Estimates, from a fitted model

# ML-estimated band gap [eV]; ML-estimated ΔH_f [eV/atom]; ML-estimated Debye θ [K]
Rb2Cd0.8Ca0.2Se2O6 (space group R-3m): 4.78 -1.55 266
K10Na3Mg3Sn2As9: 0.95 -0.63 228
NaRh0.95Pr0.05O3: 0.37 -1.21 414
Co0.1Ge0.9Na2O4Sr: 3.36 -2.29 392
Cs6Rh21Se34Br0.04Cl0.96: 0.81 -0.63 190
ZnRb2GeS4 (space group Pmn21): 3.40 -1.12 212
CClO: 4.77 -0.53 196
BeCu2Se2: 2.22 -0.45 278